Estimates, from a fitted model

# ML-estimated energy gap [eV]; ML-estimated polycrystalline bulk modulus [GPa]; ML-estimated Debye temperature [K]; ML-estimated atomic volume Ω [Å³/atom]; ML-estimated static dielectric constant
Al0.09Cd0.91Te0.9As0.1 1.32 41.9 170 32 11.5
Si0.1Ge0.9O2 5.14 63 420 12.8 7.3
Tb1.5Ce0.5Te3 0.59 54 200 31 21.3
barium nitride 0.82 36.7 160 28 34.6
K3Cu0.01Ag0.99Si3Se8 2.39 19.4 180 28 8.4
CsCe2CuSe3.92Mo0.08 (space group Cmcm) 1.42 35.3 180 29 12.4
Bi2Se2.6S0.4 (space group No. 166) 0.35 43.3 180 28 89
Tl1.92K0.08Hg3S4 (space group No. 15) 2.05 27.2 120 25 25.3